Properties predicted by machine learning for known or invented materials (not calculations)

- La4O4S3 [Amm2], at 300 K: ML-r2SCAN median lifetime (heat carriers) 14.1 ps
- AgCu4La5 [P4/mmm, no. 123]: ML-r2SCAN resistivity times mean free path along worst axis 14.6 ×10⁻¹⁶ Ω m²
- Ir3MnMg2Si4 [P-4m2, no. 115]: ML-r2SCAN log moment slope with log volume 1.07
- Ga2AuCa2 [C2/m, no. 12]: ML-r2SCAN rms Fermi velocity 4.27 ×10⁵ m/s